Properties predicted by machine learning for materials that may not exist (not first-principles results):

When a cubic CdSe(110)/LaMg(110) stack is calculated with ML-r2SCAN+rVV10 (remark: this method failed a lab check), the work of separation is 1.88 J/m². We ran ML-r2SCAN+rVV10 on bilayer Bi2Te3 (remark: this method failed a lab check) and found that its work of separation is 0.301 J/m². We ran ML-r2SCAN on a-Zn0.68Ga0.32O1.16 (remark: a learned potential made the glass) and found that its static dielectric constant is 12.0. When CsGaUO2(AsO4)2 (No. 2) is calculated with ML-r2SCAN (remark: without LO-TO splitting), the highest zone-center phonon frequency is 990 cm-1. We ran an ML model of a dielectric-dependent hybrid + SOC on BaHf0.5Ti0.5O3/LaScO3 on YAl0.75Sc0.25O3(001) (remark: this method failed a lab check) and found that its hole barrier from the first layer into the second is -0.18 eV. We ran ML-HSE06 on La6As5Se (No. 12) and found that its estimated band gap is 0.00 eV. When Pd2AgGa2 (No. 127) is calculated with ML-r2SCAN, the plasma frequency is 5.60 eV. We ran ML-RPBE on the (211) facet of Cu3VS4 (No. 215) and found that its adsorption energy of N by RPBE is 1.61 eV. When the MgRh/Si(111) metal-semiconductor junction, with Sc segregation is calculated with ML-r2SCAN, the interface energy is -1.05 J/m². When Li3Sb (No. 36) is calculated with ML-r2SCAN+rVV10, quasi-harmonic to first order, the mean linear thermal expansion at 300 K by r2SCAN is 27.4 10⁻⁶/K. When the β-Ga2O3/β-Al1.5Ga0.5O3 heterojunction grown on β-Al1.25Ga0.75O3(001) is calculated with an ML model of a dielectric-dependent hybrid + SOC (remark: this method failed a lab check), the electron barrier from the first layer into the second is 1.43 eV. We ran ML-r2SCAN on the (0001) facet of InPt3 (No. 194) and found that its work function is 5.08 eV. We ran ML-r2SCAN on the point defect V_N[0] in CdAlON (No. 29) (N-rich) and found that its formation energy is 2.92 eV. When the (013) facet of La2Rh5Cu5 (No. 47) is calculated with ML-RPBE, the adsorption energy of O by RPBE is -0.65 eV. We ran ML-r2SCAN on the Nb2AlC/In2AsP(110) metal-semiconductor junction and found that its interface energy is 0.31 J/m². We ran ML-r2SCAN on a-HfSiO4 with a Ti3Nb overlayer (remark: a learned potential made the glass; this method failed a lab check) and found that its effective work function is 4.00 eV. When amorphous Si56Zr44 oxynitride with 50% N is calculated with ML-r2SCAN+rVV10 (remark: a learned potential made the glass), the Young's modulus is 144 GPa. When C14H10N6O4Zn (No. 9) is calculated with ML-HSE06, the estimated band gap is 4.19 eV. We ran ML-r2SCAN+rVV10 on a-Hf0.49La0.45Al0.06O1.745 (remark: a learned potential made the glass) and found that its Young's modulus is 107 GPa. When the (103) facet of Zn4SbAsI2 (No. 121) is calculated with ML-r2SCAN+rVV10, the surface energy is 0.47 J/m2. When the point defect In_S in Mg3Cd2In10S20 (No. 188) is calculated with ML-HSE06 (remark: further charges may be stable), the transition level above valence band (+1/0) is 1.73 eV. When a Hf2Si(101)/cubic ZnS(110) stack is calculated with ML-r2SCAN+rVV10 (remark: this method failed a lab check), the work of separation is 1.86 J/m². We ran ML-r2SCAN on Hf2Th6VFe14B20 (No. 119) and found that its estimated band gap is 0.00 eV. When amorphous Sb62Al33Y5 oxide is calculated with an ML model of a learned potential, the density is 4.20 g/cm³. When the Os(0001)/GeO2(101) (rutile structure) interface is calculated with ML-r2SCAN+rVV10 with HSE06 band edges, the electron barrier is 1.03 eV. When Ba3Np3V5SnO22 (No. 2) is calculated with ML-r2SCAN+U, the hole mass is 18.5 m_e. When amorphous Si68Y21Sr11 oxide is calculated with an ML model of a learned potential, the density is 3.12 g/cm³. We ran ML-r2SCAN+rVV10 with HSE06 band edges on P-6m2 WC(10-10) on P21/c Ba3As14(010) (remark: this method failed a lab check) and found that its electron barrier is 0.87 eV. When amorphous Hf1O1.71N0.19 on Si is calculated with ML-r2SCAN with hybrid band edges (remark: a learned potential made the glass; this method failed a lab check), the electron barrier is 1.36 eV. When Sr2SmMgN3 (No. 2) is calculated with ML-r2SCAN, the shear modulus is 39.5 GPa. When the (0001) facet of La2Rh3Zn (No. 166) is calculated with an ML model of the study of adsorption in HSE06 (starting from r2SCAN's structures), the adsorption energy of N by HSE06 is -0.96 eV. We ran ML-r2SCAN on the Ca–B antisite pair in CaBeB14 (No. 74) (charge: 0) and found that its energy to exchange two nearby atoms is 7.74 eV.